Learned estimates of DFT results (not first-principles results).

| crystal | symmetry | case | method | remark | result |
|---|---|---|---|---|---|
| CuHoAcGe$_4$ | Pm$\bar{3}$ | - | ML-r2SCAN meta-GGA | - | mean linear thermal expansion at 300 K 14 ppm/K |
| ordered ZnSi$_{0.75}$Ge$_{0.25}$AgTe$_3$ | Cm | - | ML-HSE06 hybrid DFT | - | predicted band gap 1.3 eV |
| V$_3$Ir on top of AlSb (001) | - | - | ML-r2SCAN with HSE06 band edges | this method failed a lab check | electron barrier 1.1 eV |
| ZrW$_2$ on top of AlGaN$_2$ (0001) | - | - | ML-r2SCAN with HSE06 band edges | this method failed a lab check | electron barrier 1.1 eV |
| Pt (001) on rhombohedral perovskite-type LaAlO$_3$ (10$\bar{1}$4) | - | - | ML-r2SCAN+rVV10 with HSE06 band edges | - | electron barrier 2.4 eV |
| Al4FeCoF18 | R-3 | at 300 K | ML-r2SCAN+U | - | isotopically pure lattice thermal conductivity 8 W/(m K) |
| HgInZn$_6$BeScTe$_{11}$ | Ama2 | - | ML-r2SCAN+rVV10 | without LO-TO splitting | top optical phonon 393 cm⁻¹ |
| V$_3$Mg$_2$NaO$_{10}$ | I$\bar{4}$m2 | - | ML-r2SCAN meta-GGA | - | hole mass 6 m_e |
| film of rhombohedral InSe (0001) on InAs (110) | - | - | ML-r2SCAN+rVV10 | this method failed a lab check | work of separation 0.2 J/m² |
| SnGaPt | Cmce | neutral missing Pt atom (VPt), Pt-rich | ML-r2SCAN meta-GGA | - | defect formation energy 2.0 eV |
| Sb$_{11}$O$_2$ | P1 | - | ML-r2SCAN meta-GGA | - | plasma frequency 2.1 eV |
| Rb$_{30}$H$_{38}$S$_{12}$ | P$\bar{1}$ | - | ML-r2SCAN+rVV10 | - | energy of formation -0.7 eV per atom |
| melt-quenched amorphous La–Zr–O (38.6 at.% La, 1.2 at.% Zr and 60.2 at.% O) | - | - | ML-r2SCAN+rVV10 | a learned potential made the glass | Young's modulus 76 GPa |
| InRh$_2$SrGe | P4/nmm | - | ML-r2SCAN meta-GGA | - | shear modulus 40 GPa |
| AlRhFe$_6$ | P4/mmm | neutral missing Fe atom (VFe), Fe-rich | ML-r2SCAN meta-GGA | - | defect formation energy 1.6 eV |
| double-layer HgAs$_2$Se$_4$ | - | - | ML-r2SCAN+rVV10 | this method failed a lab check | work of separation 0.34 J/m² |